Wherever a method is named below, the value is a machine-learned estimate of what it would give, not a calculation or measurement. Some random noise has been added.

The segregation energy (minimum dopant energy over interface sites minus its energy within the semiconductor) obtained with ML-DFT-r2SCAN for the Mo$_3$Ge/silicon(110) heterointerface hosting an interstitial N atom (remark: an idealized interface) is -1.4 eV.
Based on ML-DFT-r2SCAN, the segregation energy (energy change on moving the dopant from inside the semiconductor to its most stable interface site) for the Al_i defect placed at the tungsten-on-SiGe(100) interface (remark: an idealized interface) is estimated at -2.64 eV.
In the ML-DFT-r2SCAN description of interstitial Al in the interfacial region of ScNi$_2$Ga/silicon(110) (remark: an idealized interface), the dopant segregation energy (positive if the dopant prefers the semiconductor interior to every interface site) is about -3.2 eV.
ML-DFT-r2SCAN predicts the interfacial dopant segregation energy for the amorphous Zr$_{0.7}$La$_{0.3}$O$_{1.85}$/silicon(100) heterointerface hosting Al at an interstitial site (remark: an idealized interface; a learned potential made the glass) to be -3.4 eV.
If you need the segregation energy per atom (most stable interface position minus a position inside the semiconductor) for an extra Pd atom between lattice sites at the plane of contact between dinickel silicide and germanium(100) (remark: an idealized interface), ML-DFT-r2SCAN gives about -1.6 eV.
For the segregation energy per dopant atom for an interface between V$_3$Ge (relaxed from COD 1538974) and silicon(100) containing S at a site normally held by Si (remark: an idealized interface), the ML-DFT-r2SCAN value is -2.0 eV.
Note that the ML-DFT-r2SCAN interfacial dopant segregation energy for an extra Cu atom between lattice sites located at the SiGe(100)/C$_{49}$-TiSi$_2$ boundary (remark: an idealized interface) is -1.8 eV.
Within the ML-DFT-r2SCAN approximation, the minimum segregation energy (interface minus semiconductor interior, at the most favourable site) for the F interstitial at the interface that SiGe(110) forms with niobium (bcc) (remark: an idealized interface) takes the value about -1.6 eV.
Here the segregation energy (energy change on moving the dopant from inside the semiconductor to its most stable interface site) for an interstitial Mn atom at the bismuth/silicon(111) interface (remark: an idealized interface) is given by ML-DFT-r2SCAN as -0.9 eV.
